* tetragonal YMnSbO [P4/nmm]: ML-r²SCAN hole effective mass 0.5 mₑ
* SbPSeS2 [P21]: ML-r2SCAN+D4 compression modulus 17 GPa